These calculated values have been blurred a little, so none is exact

{"compound": "c-Si", "system": "B_Si-V_Si complex", "method": "approximate HSE06", "transition level below conduction band (+1/0) [eV]": 0.78}